Estimated by a model fitted to DFT

Compound & Space group & System & Method & Diffusion barrier [eV] \\
\hline
SiC & P63mc & Cr migration by the vacancy mechanism, 4H, on Si's site, paired with a vacancy of Si, charge +1 & ML-predicted r2SCAN & 5.38 \\